Crystal & Symmetry & Theory & Effective mass of electrons in the (001) plane [m0] \\
\hline
YAcO2Se & P4mm & ML-r²SCAN & 0.43 \\
Mn2ZnNiF12 & P-31c & ML-r2SCAN+U+rVV10 & 4.1 \\
ordered Ba$_{1.5}$Ca$_{0.5}$MnO$_4$ & P4mm, no. 99 & ML-r2SCAN+U & 0.43 \\
UOF$_4$ & P6$_3$/m, no. 176 & ML-r2SCAN+rVV10 & 47 \\
NbCsF$_6$ & R$\bar{3}$m, no. 166 & ML-r²SCAN & 25.0 \\
RbK2GdF6 & R3 & ML-r²SCAN & 0.79 \\
Rb2GeBr2Cl4 & I4/mmm & ML-r2SCAN+rVV10 & 0.46 \\
Ba3Sb2 & R-3c & ML-r2SCAN+rVV10 & 0.37 \\
YbCaK$_2$Sb$_2$ & P$\bar{4}$m2, no. 115 & ML-r2SCAN+rVV10 & 0.65 \\
LiY$_5$S$_8$ & I$\bar{4}$, no. 82 & ML-r²SCAN & 0.90 \\
CaZnPH & P4/nmm & ML-r²SCAN & 0.276 \\
FeGd$_3$Br$_3$ClO$_4$ & P$\bar{6}$, no. 174 & ML-r²SCAN & 20.7 \\
CsFr3H4 & I4/mmm & ML-r2SCAN+rVV10 & 0.42 \\
AlSnAsS & R3m, no. 160 & ML-r²SCAN & 0.33 \\
CuSrSeBr & R$\bar{3}$m, no. 166 & ML-r2SCAN+rVV10 & 0.225 \\
Na5LuW4O16 & I41/a & ML-r²SCAN & 4.2 \\